Machine-learning estimates, not calculations

{"compound": "cubic VIr₃(111) on top of hexagonal Ti₂AlN(0001)", "method": "surrogate r²SCAN+rVV10", "work of separation [J/m²]": 5.99}
{"compound": "P63/mmc Cd(10-10) on P63/mmc LiO(0001)", "method": "surrogate r²SCAN+rVV10", "remark": "this method failed a lab check: work of separation", "work of separation [J/m²]": 0.84}
{"compound": "Pm-3m RbGeI3(100) on P4/nmm PrOI(001)", "method": "surrogate r²SCAN+rVV10", "work of separation [J/m²]": 0.18}
{"compound": "cubic RuAl(110) on top of tetragonal CuAl₂(211)", "method": "surrogate r²SCAN+rVV10", "work of separation [J/m²]": 4.12}